{"formula": "bilayer WAg2Se4", "xc": "ML-r²SCAN+rVV10", "remark": "this method failed a lab check", "work of adhesion [J m⁻²]": 0.280}
{"formula": "Sr5Al4Ga6Se20", "sg": "Cccm", "xc": "ML-r²SCAN+rVV10", "estimated band gap [eV]": 2.36}
{"formula": "GeF4", "sg": "Cmce", "xc": "ML-r²SCAN+rVV10", "electron band mass [m₀]": 0.65}
{"formula": "Ga₂Al₁₈Ti₃Sc", "sg": "#38", "xc": "ML-r2SCAN", "ħω_p [eV]": 3.64}